Machine-learning estimates, not calculations

Q: What does ML-estimated HSE06 give for a vacancy on the zirconium sublattice paired with a sodium atom occupying a zirconium lattice site in HfZrO$_{4}$ in Pc, #7 (alloy in an ordered configuration) (remark: shallow levels aren't counted)?
A: The (−1/−2) defect level above the top of the valence band is 1.66 eV.

Task: estimate the ML-estimated HSE06 result for Lu on Zn's site next to Sn on Zn's site in wurtzite ZnO in P63mc (remark: shallow levels aren't counted).
Answer: (+2/+1) defect level above the top of the valence band 2.03 eV